Estimates, from a fitted model

Columns: ML-estimated band gap [eV]; ML-estimated volume per atom [Å³]; ML-estimated Debye temperature [K]; ML-estimated hardness [gigapascals]; ML-estimated bulk modulus [GPa]
Cl6RbTl2V = 2.04, 28.4, 144, 0.96, 17.8
WMg2O5 = 3.89, 11.16, 509, 8.0, 134
K2HgSiTe4 = 1.40, 33.1, 136, 0.97, 18.3
Sr2H3ClO3 = 6.02, 14.23, 298, 1.72, 35.0
Tb4Se3NCl3 = 2.61, 23.1, 227, 3.21, 58
KBC4S8 = 2.88, 21.0, 212, 1.54, 12.4
Na3Y0.8Dy0.2B2O6 = 5.39, 12.01, 470, 4.77, 76
Al1.7Ga0.3O3 = 7.98, 8.84, 899, 18.9, 238
Mn2Cs3Br7 = 4.49, 35.5, 127, 0.475, 14.2
FGdNa0.1O0.9 = 6.36, 14.04, 380, 5.9, 128
RbPbBi3O6 = 2.51, 19.50, 180, 2.31, 27.8
GaBiS3 = 1.83, 24.2, 217, 1.76, 35.9
Bi2FeSe4 = 0.27, 25.9, 161, 1.25, 34.8
BaLiAs3O9 = 4.88, 13.59, 370, 4.38, 62
In0.9Al0.1GaSb2 = 0.46, 30.9, 234, 3.32, 52
CsHSe = 3.66, 29.9, 128, 0.80, 13.0
TlYb0.4Ce0.6S2 = 1.80, 26.6, 193, 1.70, 42.8
P21 Ag4LiPC2O6 = 2.76, 13.22, 246, 2.83, 52
RbSi0.2C0.8ON = 5.46, 18.30, 213, 1.41, 22.1
Mn0.192Cu1.728O0.9N0.18 = 1.81, 12.61, 263, 3.04, 111
Pna21 NbKB2O6 = 4.10, 13.18, 419, 6.6, 46.8
Pr4TiSe4O4 = 0.42, 20.4, 273, 4.36, 79
As3Se2NO11 = 4.24, 13.67, 313, 4.00, 41.5
Rb2AgBi0.4Sb0.6Br6 = 2.10, 35.0, 141, 0.69, 22.2